Approximate values: calculated results with some random noise added.

The migration energy for two-dimensional diffusion in the (1 0 0) plane that approximate HSE assigns to Cl migration by the vacancy mechanism in ZrO2 (P21/c, monoclinic, on O's site, paired with a vacancy of O, charge +1) (remark: At the highest saddle the closed shell isn't the lowest electronic state) is about 2.43 eV.
The approximate PBE0 functional places the (+1/0) thermodynamic transition level above the valence band edge for substitutional titanium on the hafnium site next to substitutional fluorine on the oxygen site in HZO (HfZrO4) (Pc, long-range-ordered alloy) at about 3.53 eV.
With approximate HSE, the shift in band alignment of Si0.75Ge0.25 with respect to silicon for C substituting for Ge or Si at the Si0.75Ge0.25/Si(110) heterointerface (impurity sheet density 1.19×10¹⁴ cm⁻²) (remark: the alloy is an ordered stand-in) is about -0.01 eV.
The approximate r2SCAN (Ansatz, on a learned potential's structure, mesh ang: 32) value of the ΔE_seg per defect for a (10-15) grain boundary in ruthenium with carbon filling interstices 1 and 3 and oxygen replacing the host atom at the crowded site is about -0.8 eV.
Turning to Cu as an interstitial at the interface of Si0.5Ge0.5 on Si(110) (1.19×10¹⁴ per cm²) (remark: the alloy is an ordered stand-in), the approximate r²SCAN dopant energy at the interface relative to that in bulk Si0.5Ge0.5 amounts to about -0.17 eV.
Entry for Zn_{i} migration in rhombohedral lithium tantalate (R3c, charge state +2): approximate r²SCAN upper-bound estimate of the three-dimensional migration energy barrier = 2.73 eV.
For the ΔE_seg (bulk reference) for the Ga-doped a-Ti0.50Si0.50/Si contact (sample 6, dopant on Si site 1 in the film, coordination 2 Ti + 4 Si), the approximate r2SCAN (VASP, relaxed) value is about -0.97 eV.
For the segregation energy from bulk Si of S substituting for Ge or Si at the Si0.5Ge0.5/Si(110) heterointerface (impurity sheet density 1.19×10¹⁴ cm⁻²) (remark: the alloy is an ordered stand-in), approximate HSE yields -0.05 eV.
The value we adopt for the approximate r2SCAN (VASP, relaxed) ΔE_seg (bulk reference) of sample 2 of the interface between amorphous Ti0.33(Si,Ge)0.67 and the underlying Si0.5Ge0.5 with B-for-Ge substitution in the film (site 4, adjacent to 4 Ti and 3 Si) is -0.4 eV.
Density functional theory with approximate r²SCAN puts the ΔE_seg per defect for a Σ3(112) Cu grain boundary co-doped with S at interstitial position 1 and O on the small-volume Cu site at about -0.93 eV.
Based on approximate HSE, the (−3/−4) thermodynamic transition level above the valence band edge for substitutional yttrium on the zirconium site next to substitutional tantalum on the hafnium site in HZO (HfZrO4) (Pc, long-range-ordered alloy) (remark: some electrons of Ta_Hf–Y_Zr(-3) may be the host's own; some electrons of Ta_Hf–Y_Zr(-4) may be the host's own) is estimated at about 5.02 eV.
What does approximate r²SCAN give for the lowest energy found at a separation of 4.54 Å relative to the nearest-neighbor pair (charge state 0) of substitutional niobium on the hafnium site next to substitutional lutetium on the hafnium site in monoclinic hafnia (P21/c)? about 0.0 eV.
